ML estimates for possibly hypothetical materials:

ML-DFT (r2SCAN) run on triclinic Ta7LaO19 (P1, No. 1), temperature: 300 finished: average LTC at room temperature excluding isotope scattering, from r2SCAN Boltzmann transport calculations = 3 W m⁻¹ K⁻¹
ML-DFT (r2SCAN) run on triclinic Al6Hf3Sr3Na4O20 (P-1, No. 2) finished: ΔHf = -3.2 eV atom⁻¹
ML-HSE06 + SOC run on GaAs1−xSbx (x = 0.75)/In0.1875Al0.75Ga0.0625As heterojunction, strained to InP (110) (remark: this method failed a lab check) finished: conduction band lineup (In0.1875Al0.75Ga0.0625As measured from GaAs0.25Sb0.75) = 0.1 eV
ML-DFT (r2SCAN) run on tetragonal Hf2Y2O5Se2(105) slab (I4/mmm, No. 139) finished: E_vac − E_VBM = 5.0 eV
ML-RPBE run on tetragonal P3Cu(101) slab (I4/mcm, No. 140) finished: E_ads(C) from RPBE = 3.4 eV
ML-r²SCAN with HSE06's shift run on amorphous 52PbO·48WO3 (remark: a learned potential made the glass; this method failed a lab check) finished: predicted Tauc-plot optical bandgap = 3.9 eV
ML-r²SCAN+rVV10 with HSE06 band edges run on hexagonal MoN(10-10) on a hexagonal GaN(11-20) substrate (remark: this method failed a lab check) finished: Schottky barrier Φn = 0.8 eV
ML-DFT (r2SCAN) run on tetragonal Al4Be2Mg2Si7N16 (I-42m, No. 121) finished: static εr = 8
ML-r²SCAN+rVV10 run on hexagonal Hf2La3Sb3 (P63/mcm, No. 193) finished: modulus of rigidity (G) = 39 GPa
ML-DFT (r2SCAN) run on tetragonal AgNi9In2Ti2Y (P4/mbm, No. 127) finished: predicted VBM–CBM gap = 0.0 eV
ML-r²SCAN+rVV10 run on monoclinic V2PtSe6(401) slab (C2/m, No. 12) finished: surface energy σ = 0.3 J m-2
ML-hybrid DFT (HSE06) run on orthorhombic ZrSr2O4 (Pbam, No. 55), Nb replacing Zr (remark: further charges may be stable) finished: E(0/−1) - E_VBM = 5.0 eV
ML-DFT (r2SCAN) run on largely disordered Zn3Zr on amorphous SiO2 (remark: a learned potential made the glass; this method failed a lab check) finished: effective gate work function φm,eff = 3.8 eV
ML-PBEsol + SOC run on Ti6In2S (P-62m) finished: electron-phonon resistivity at 300 K = 88 μΩ cm
ML-HSE06 + SOC run on InxGa1−xAs (x = 0.875)/In0.25Al0.75As0.25Sb0.75 heterojunction, strained to Hg0.3125Cd0.6875Se (110) (remark: this method failed a lab check) finished: conduction band lineup (In0.25Al0.75As0.25Sb0.75 measured from In0.875Ga0.125As) = 1.4 eV
ML-r²SCAN+rVV10 run on RbNa2BS3 (Pmmn), (001) surface, from the bulk band edges finished: E_vac − E_VBM = 3.8 eV
ML-DFT (r2SCAN) run on tetragonal MnFeGe2Al3 (I4mm, No. 107) finished: compression modulus = 104 GPa
ML-DFT (r2SCAN) run on MoP/CdTe(001) stack finished: γ_int = 1.4 J m-2
ML-DFT (r2SCAN) run on Zn2Mn3Al (Cmmm), neutral Zn vacancy, Zn-rich finished: formation enthalpy = 1.6 eV
ML-r²SCAN+rVV10 run on trigonal Sr3Te2 (P-3m1, No. 164) finished: predicted VBM–CBM gap = 0.0 eV
ML-r²SCAN+rVV10 run on TaSiS (P4/nmm) finished: compression modulus = 79 GPa
ML-HSE06 + SOC run on In0.75Ga0.25As0.8125P0.1875/In0.625Al0.375P on AlAs0.625P0.375(001) (remark: this method failed a lab check) finished: valence band lineup (In0.75Ga0.25As0.8125P0.1875 measured from In0.625Al0.375P) = 0.8 eV
ML-r²SCAN+rVV10 with HSE06 band edges run on Pt(001) on Mg2SiO4(100) (olivine structure) finished: Schottky barrier Φn = 4.1 eV
ML-r²SCAN+U run on ZnCo(PO4)2 (P-1) finished: effective mass of holes = 5 m0